{"formula": "interface between crystalline Zn3Zr and a-HfSiO4", "xc": "ML-r2SCAN meta-GGA", "remark": "a learned potential made the glass; this method failed a lab check", "WF_eff [eV]": 3.99}
{"formula": "F-43m GaP(110) on Pnma TiSi(001)", "xc": "ML-r2SCAN+rVV10", "remark": "this method failed a lab check", "ideal work of separation [J/m²]": 1.56}
{"formula": "CaSc2P2Se", "sg": "Pc, #7", "xc": "ML-r2SCAN+rVV10", "estimated electronic band gap [eV]": 0.11}
{"formula": "Ba42Ca6Ge16Bi7As", "sg": "Immm, #71", "xc": "ML-r2SCAN meta-GGA", "plasma frequency [eV]": 0.59}
{"formula": "Fr2KScF6", "sg": "P6_3/m, #176", "xc": "ML-HSE06 hybrid DFT", "high-frequency dielectric constant": 2.21}
{"formula": "non-crystalline Ta0.69Al0.24Zr0.07O1.38N0.564", "xc": "ML-r2SCAN with HSE06's shift", "remark": "a learned potential made the glass; this method failed a lab check", "estimated optical gap E_opt from Tauc extrapolation [eV]": 3.58}
{"formula": "In2AlSb3", "sg": "I-4m2, #119", "case": "Al_In + In_Al antisite pair, charge: 0", "xc": "ML-r2SCAN+rVV10", "E_f (close antisite pair) [eV]": -0.03}
{"formula": "Mg6Pd3Ag", "sg": "P21/m", "xc": "ML-r2SCAN meta-GGA", "plasma frequency [eV]": 5.81}